Estimated by a model fitted to DFT

At the ML-predicted r2SCAN+rVV10 level, P63/mmc K3As(0001) on P42/ncm AuBr(001) shows a work of separation of 0.6 J/m². At the ML-predicted r2SCAN+rVV10 level, P63/mmc Mg(10-10) on I4/mcm Cr5B3(112) shows a work of separation of 2.9 J/m².